Compound  Space group  Case  Theory  Result
FeSe  F-43m  at 300 K  ML-r²SCAN+rVV10  isotopically pure lattice thermal conductivity 15.8 W/(m K)
monoclinic PaKGeO$_5$  C2/c  -  ML-r²SCAN  mean lattice thermal conductivity with one isotope of each element at 300 K by the Boltzmann equation in r2SCAN 2.18 W/(m K)
triclinic Ga$_3$In$_8$CrSb$_4$O$_{32}$  P$\bar{1}$  at 300 K  ML-r²SCAN+U  isotopically pure lattice thermal conductivity 5.9 W/(m K)
Am2Zr2O7  Fd-3m  at 300 K  ML-r²SCAN  isotopically pure lattice thermal conductivity 2.30 W/(m K)
orthorhombic BaBe$_2$B$_2$O$_6$  Fddd  -  ML-r²SCAN  mean lattice thermal conductivity with one isotope of each element at 300 K by the Boltzmann equation in r2SCAN 4.0 W/(m K)
tetragonal Zn$_2$GeSiN$_4$  I$\bar{4}$  at 300 K  ML-r²SCAN  isotopically pure lattice thermal conductivity 57 W/(m K)
Be2In6Sn2AsP9  P1  -  ML-r²SCAN+rVV10  mean lattice thermal conductivity with one isotope of each element at 300 K by the Boltzmann equation in r2SCAN 20.7 W/(m K)
rhombohedral RhGdCa$_3$O$_6$  R$\bar{3}$c  at 300 K  ML-r²SCAN  isotopically pure lattice thermal conductivity 2.96 W/(m K)